Rough figures, taken from calculations and perturbed at random

V_Mg–Na_Mg in magnesium monoxide (MgO) was studied in approximate HSE06, where its binding energy Eb (EF at midgap, positive = bound) equals -0.46 eV.
Within approximate HSE06, H_i–Ge_Al in corundum (aluminum(III) oxide) is found to have a binding energy Eb ((Ge_Al–H_i)⁺² formed from Ge_Al⁺¹ + H_i⁺¹, positive = bound) of -0.45 eV.
Within approximate HSE06, In on Ga's site next to Li on Ga's site in wurtzite GaN (space group P63mc) is found to have a binding energy Eb ((In_Ga–Li_Ga)⁻¹ formed from In_Ga⁰ + Li_Ga⁻¹, positive = bound) of -0.04 eV.
Within approximate HSE06, Ta_Hf–S_O in baddeleyite-type hafnium(IV) oxide (remark: a level of S_O–Ta_Hf may be missing) is found to have a binding energy Eb ((S_O–Ta_Hf)⁺¹ formed from S_O⁰ + Ta_Hf⁺¹, positive = bound) of -0.16 eV.
N_O–B_Si in zircon-type hafnium(IV) silicate was studied in approximate HSE06, where its binding energy Eb (neutral pair from neutral constituents, positive = bound) equals 1.57 eV.
F_i–F_i in germanium (Ge) was studied in approximate HSE06, where its binding energy Eb ((F_i–F_i)⁰ formed from F_i⁻¹ + F_i⁺¹, positive = bound) equals 1.1 eV.
Within approximate HSE06, V_Si–Se_Si in elemental silicon (Si) is found to have a binding energy Eb ((Se_Si–V_Si)⁺¹ formed from Se_Si⁺¹ + V_Si⁰, positive = bound) of 2.83 eV.
Within approximate HSE06, C_i–Si_C in 4H-carborundum is found to have a binding energy Eb (neutral pair from neutral constituents, positive = bound) of 1.44 eV.